Machine-learning estimates, not calculations

Crystal & Functional & Remark & Result \\
\hline
film of Li(110) on TiSi(210) & ML-estimated r2SCAN+rVV10 & this method has passed no lab check, and failed one on pairs that react & interface separation energy 1.82 J m⁻² \\
I4/mmm Mn$_2$Au(001)/P4/mbm Mo$_3$B$_2$(110) & ML-estimated r2SCAN+rVV10 & - & work of separation per unit area 4.81 J m⁻² \\
C2/c SnNb$_2$O$_6$(100)/P3$_1$21 AlPO$_4$(10$\bar{1}$0) & ML-estimated r2SCAN+rVV10 & - & work of separation per unit area 0.3 J m⁻² \\
Fm$\bar{3}$m MgO(100)/Pnnm OsP$_2$(101) & ML-estimated r2SCAN+rVV10 & - & work of separation per unit area 0.78 J m⁻² \\
P6$_3$/mmc Zr(0001)/Fd$\bar{3}$m LaRu$_2$(110) & ML-estimated r2SCAN+rVV10 & - & work of separation per unit area 4.22 J m⁻² \\
Fm$\bar{3}$m PtSn$_2$(110)/Pm$\bar{3}$m CoGa(110) & ML-estimated r2SCAN+rVV10 & - & work of separation per unit area 2 J m⁻² \\
Fm$\bar{3}$m GeTe(110)/R$\bar{3}$m CuAlO$_2$(01$\bar{1}$2) & ML-estimated r2SCAN+rVV10 & - & work of separation per unit area 0.64 J m⁻² \\
P4/mmm NbIr(101) on P63/mmc Ti(0001) & ML-estimated r2SCAN+rVV10 & - & work of separation per unit area 4.87 J m⁻² \\
Pm$\bar{3}$m YPd$_3$(111)/I4/mmm VNi$_3$(112) & ML-estimated r2SCAN+rVV10 & - & work of separation per unit area 3.78 J m⁻² \\
film of Sb(0001) on RhSi(001) & ML-estimated r2SCAN+rVV10 & this method has passed no lab check, and failed one on pairs that react & interface separation energy 1.19 J m⁻² \\
Fm$\bar{3}$m Ar(100)/P6$_3$/mmc MoTe$_2$(0001) & ML-estimated r2SCAN+rVV10 & - & work of separation per unit area 0.15 J m⁻² \\
C2/m CoGe(110) on P6/mmm ScB2(11-20) & ML-estimated r2SCAN+rVV10 & - & work of separation per unit area 3.85 J m⁻² \\
In(101) on Nb2O5(110) (B-type pentoxide structure) & ML-estimated r2SCAN+rVV10 & this method failed a lab check: a work of adhesion's change between two substrates & interface separation energy 0.8 J m⁻² \\
P-6m2 WC(10-11) on P63/mmc Be(10-11) & ML-estimated r2SCAN+rVV10 & - & work of separation per unit area 4.3 J m⁻² \\
Pd(001) on LaScO3(010) (orthorhombic perovskite structure) & ML-estimated r2SCAN+rVV10 & this method failed a lab check: a work of adhesion's change between two substrates & interface separation energy 1.52 J m⁻² \\
Pm$\bar{3}$m TaIr$_3$(110)/P6$_3$/mmc Cd(10$\bar{1}$0) & ML-estimated r2SCAN+rVV10 & - & work of separation per unit area 3.51 J m⁻² \\
P6$_3$/mmc Cd(0001)/Pm$\bar{3}$m ErMg(100) & ML-estimated r2SCAN+rVV10 & - & work of separation per unit area 1.93 J m⁻² \\
P2$_1$/m Ir$_4$Si$_5$(100)/P6$_3$/mmc Ho(0001) & ML-estimated r2SCAN+rVV10 & - & work of separation per unit area 3.82 J m⁻² \\
Pm$\bar{3}$m MgAg(110)/Fm$\bar{3}$m KBr(110) & ML-estimated r2SCAN+rVV10 & this method failed a lab check: work of separation & work of separation per unit area 0.36 J m⁻² \\
Im-3m Cr(110) on R-3m CuFeO2(01-12) & ML-estimated r2SCAN+rVV10 & this method failed a lab check: work of separation & work of separation per unit area 2.18 J m⁻² \\
Cmcm CaTi$_2$O$_4$(001)/Pm$\bar{3}$m BaZrO$_3$(110) & ML-estimated r2SCAN+rVV10 & this method failed a lab check: work of separation & work of separation per unit area 1.24 J m⁻² \\
P63/mmc Zn(10-10) on Pnma Pt3Ge2(100) & ML-estimated r2SCAN+rVV10 & - & work of separation per unit area 2.61 J m⁻² \\
Pnnm PtGe$_2$(101)/I4$_1$/amd ZrSiO$_4$(100) & ML-estimated r2SCAN+rVV10 & this method failed a lab check: work of separation & work of separation per unit area 0.81 J m⁻² \\
Fd$\bar{3}$m Ti$_2$C(100)/Pm$\bar{3}$m VRh$_3$(100) & ML-estimated r2SCAN+rVV10 & - & work of separation per unit area 4.42 J m⁻² \\